Machine-learning estimates, not calculations

surrogate HSE06 run on HfSiO4 (I41/amd), Al_Si-Mg_Hf complex finished: binding energy of the pair in charge state -3 = -0.74 eV